Task: estimate the ML-r2SCAN+rVV10 result for RbAu2Cd2 (I4/mmm).
Answer: estimated energy band gap 0.00 eV

Q: What does ML-r2SCAN+U give for KMnVO4 (R-3, #148)?
A: The E_f is -2.33 eV atom⁻¹.

Q: What does ML-r2SCAN+rVV10 give for AuSeTe (C2/m, #12)?
A: The bulk modulus is 35.3 GPa.

Task: estimate the ML model of a dielectric-dependent hybrid + spin-orbit coupling result for β-In0.25Ga1.75O3/β-AlIn0.5Ga0.5O3 on β-AlGaO3(010) (remark: this method failed a lab check).
Answer: VBO (β-In0.25Ga1.75O3 − β-AlIn0.5Ga0.5O3) 0.00 eV

Q: What does ML-r2SCAN+U give for La2CoIrO6 (R-3, #148)?
A: The modulus of elasticity in shear is 50 GPa.

Task: estimate the ML-r2SCAN result for MgNb2O6 (Pbcn).
Answer: static εr 20.4

Task: estimate the ML model of a learned potential result for amorphous Sr0.44Al0.31La0.16Si0.09O1.325.
Answer: ρ 4.19 g/cm³

Q: What does ML-r2SCAN give for a-SiO2/(P,Sc)Ox/a-HfO2 (P:Sc = 75:25 in the interlayer) (remark: a learned potential made the glass; this method failed a lab check; the HfO2 is largely crystalline)?
A: The gate threshold voltage shift is -0.395 V.

Q: What does ML-r2SCAN give for ScCoIrZn (F-43m, #216)?
A: The E_f is -0.44 eV atom⁻¹.

Q: What does ML-r2SCAN give for Y3AlSe6 (P2_1, #4)?
A: The modulus of elasticity in shear is 27.0 GPa.

Task: estimate the ML-r2SCAN result for Ba2AlAu4Ga3 (P-4m2, #115).
Answer: bulk modulus 69 GPa

Task: estimate the ML-r2SCAN with HSE06's shift result for amorphous As50Ge15P5Te30 (remark: a learned potential made the glass; this method failed a lab check).
Answer: estimated Tauc gap 0.63 eV

Task: estimate the ML-r2SCAN result for CuSc on amorphous SiO2 (remark: a learned potential made the glass).
Answer: unrelaxed Wad 2.90 J m-2

Q: What does ML-HSE06 give for InIr4O8 (R-3m, #166)?
A: The estimated energy band gap is 0.00 eV.

Q: What does ML-r2SCAN+rVV10 with HSE06 band edges give for a film of YCrO3(100) [Pnma] on CdTe(110) [F-43m]?
A: The VBO (YCrO3 − CdTe) is -1.46 eV.

Task: estimate the ML-r2SCAN+rVV10 result for TiAlTlOs3 (P4mm, #99).
Answer: modulus of elasticity in shear 86 GPa

Q: What does ML-r2SCAN give for a neutral La vacancy defect (VLa) in La2O2S (P6_3/mmc, #194) (La-rich)?
A: The defect formation energy is 11.71 eV.

Task: estimate the ML-r2SCAN result for Na3AlSbP (Ibam).
Answer: static εr 15.2

Task: estimate the ML-r2SCAN+rVV10 result for amorphous Si32Hf30Ge26B12 oxide (remark: a learned potential made the glass).
Answer: Young's modulus 68 GPa

Task: estimate the ML-PBE0 result for MgAlVO4 (Cmcm).
Answer: optical dielectric constant 3.44

Task: estimate the ML-r2SCAN with HSE06 band edges result for a Ru-for-Ga substitution (RuGa) in GaAlP2 (R3m, #160) (in the growth that favours it most) (remark: further charges may be stable).
Answer: midgap formation energy 2.48 eV

Q: What does ML-HSE06 give for a N-for-P substitution (NP) in CdP2 (P4_32_12, #96) (remark: further charges may be stable)?
A: The ε(+1/0) − Ev is 0.06 eV.

Q: What does ML-r2SCAN+rVV10 give for Ti3C2Cl2/single-layer phosphorene?
A: The work per unit area to rigidly separate the interface is 0.26 J m-2.

Q: What does ML-r2SCAN+rVV10 give for AlInTe3Pd9 (Fm-3m, #225)?
A: The estimated energy band gap is 0.00 eV.